Rough figures, taken from calculations and perturbed at random

| Formula | Space group | Case | Method | Binding energy (positive if they attract) (Al_Ga(0) + Li_Ga(-2) → Al_Ga–Li_Ga(-2)) [eV] |
|---|---|---|---|---|
| wurtzite GaN | P63mc | Al substituting for Ga next to Li on the Ga sublattice | approximate HSE06 | 0.46 |